These calculated values have been blurred a little, so none is exact

Formula  Case  Method  -1/-3 charge-state transition energy above the VBM [eV]
polar orthorhombic HfO2  interstitial H next to interstitial O  approximate HSE06  4.14